formula	symmetry	functional	predicted band gap [eV]
Cd₄Pb₂ZnRaO₈	I4/mmm, No. 139	ML-r2SCAN meta-GGA	0.44